Estimates, from a fitted model

Columns: ML-estimated lattice parameter a [nm]; ML-estimated thermal conductivity [W m⁻¹ K⁻¹]; ML-estimated mean atomic volume [Å³ per atom]
CCeMn (P4/nmm, No. 129), 0.3808 5.9 15.93
CoSb3Te5 (P63/mcm, No. 193), 0.661 1.1 28.9
EuIr2Sn2 (P3221, No. 154), 0.5216 12 21.2
F6MgRbTi (Fd-3m, No. 227), 0.904 1.8 14.47
Ge0.8Pt0.2O2 (P42/mnm, No. 136), 0.4667 18 9.63
Ba3Cr2S9W (P-62c, No. 190), 0.993 0.77 23.4
AgCrSiSe4 (Fd-3m), 0.940 0.62 22.1
Cs3SrH5 (I4/mcm), 0.738 1.4 27.2